Surrogate-model predictions for known or invented materials (not simulated directly).

When ordered Mg₁.₂Zn₁.₈Pd (No. 223) is calculated with ML-r²SCAN, the shear modulus is 40.2 GPa.

We ran ML-r2SCAN with HSE06's shift on non-crystalline Ge–Si–Sb–Se (24 at.% Ge, 20 at.% Si, 25 at.% Sb and 31 at.% Se) (remark: a learned potential made the glass; this method failed a lab check) and found that its predicted Tauc gap is 0.66 eV.

When 1L-SnO supported on RuO₂ (110) is calculated with ML-r2SCAN+rVV10 with HSE06 band edges (remark: this method failed a lab check), the electron barrier is 2.32 eV.

When bilayer ThTe2 is calculated with ML-r2SCAN+rVV10 (remark: this method failed a lab check), the work of separation is 0.255 J/m².

We ran an ML model of the study of adsorption in HSE06+D4 (starting from r2SCAN's structures) on Hf₃Mg₃Al₂O₁₂(112̄0) (No. 186) and found that its adsorption energy of OH by HSE06+D4 is 0.61 eV.

When the Gaᵢ defect in Mg₂CdSe₃ (No. 9) is calculated with an ML model of the study of a defect (r2SCAN+rVV10, against HSE06's band edges) (remark: further charges may be stable), the defect's formation energy in mid-gap, under the growth that favours it is 1.83 eV.

We ran ML-r²SCAN on the a-HfO₂–Hf₃W interface (remark: a learned potential made the glass) and found that its unrelaxed work of separation is 3.78 J/m².

When non-crystalline La–Ga–Se (35 at.% La, 26 at.% Ga and 39 at.% Se) is calculated with ML-r2SCAN+rVV10 (remark: a learned potential made the glass), the formation energy is -1.39 eV/atom.

We ran ML-r2SCAN+rVV10 with HSE06 band edges on I-42d CuAlS2(110) on P-3m1 PtS2(0001) and found that its valence offset (film less substrate) is -0.15 eV.

When Sb on Al's site in Al8SbAs7 (F-43m) (in the growth that favours it most) is calculated with ML-r2SCAN with HSE06 band edges (remark: further charges may be stable), the formation energy with Fermi level in mid gap is 1.97 eV.

When LaSc16Al5Ga4Pt4 (Immm) is calculated with ML-r²SCAN, the shear modulus is 49.0 GPa.

When rock-salt MgO (100) on a rhombohedral KLaS₂ (101̄4) substrate is calculated with ML-r2SCAN+rVV10 with HSE06 band edges, the valence offset (film less substrate) is -1.05 eV.

We ran ML-r²SCAN on Y₂Sc₄WN₈ (No. 8) and found that its electronic permittivity by r2SCAN is 8.6.

When non-crystalline TaGeHfTiOx (Ta:Ge:Hf:Ti = 63:18:12:7) is calculated with ML-r²SCAN (remark: a learned potential made the glass), the static dielectric constant is 15.9.

We ran ML-r²SCAN on BaCa₃Al₄IrAu(101̄0) (No. 187) and found that its work function is 2.52 eV.

We ran ML-r²SCAN on the (321) surface of Sn (Pm-3m) and found that its work function is 4.16 eV.